# Output of a DFT surrogate

orthorhombic Ca2SiP (Cmcm), (100) surface plane by ML-r²SCAN+rVV10 → surface energy 0.83 J/m²